Learned estimates of DFT results for known or invented materials (not calculations).

ML-r²SCAN shifted to the HSE06 gap predicts that Ac2PI2Br (space group P-3m1) has a 589 nm refractive index of 2.52.
ML-r²SCAN+rVV10 shifted to the HSE06 gap gives C16H12N8S2 (space group P-1) a 589 nm refractive index of 2.09.
ML-r²SCAN shifted to the HSE06 gap predicts that Ba2ZnTeO6 (space group I4/mmm) has a 589 nm refractive index of 2.05.
ML-r²SCAN shifted to the HSE06 gap gives Ba3Tl2UO9 (space group P-3m1) a 589 nm refractive index of 2.29.